Estimates for ideal, clean interfaces

When VH2(111)/FePt(101) is calculated with ML-predicted r²SCAN+rVV10, the ideal work of separation is 3.14 J m⁻².
When BeO(10-10)/Na3OCl(110) is calculated with ML-predicted r²SCAN+rVV10, the ideal work of separation is 0.8 J m⁻².
When Cmcm BaPd(010) on Fm-3m AgBr(100) is calculated with ML-predicted r²SCAN+rVV10 (remark: this method failed a lab check: work of separation), the ideal work of separation is 1.25 J m⁻².
When P212121 ZnO2H2(001) on I4/mmm Ba2ZrS4(001) is calculated with ML-predicted r²SCAN+rVV10, the ideal work of separation is 1.29 J m⁻².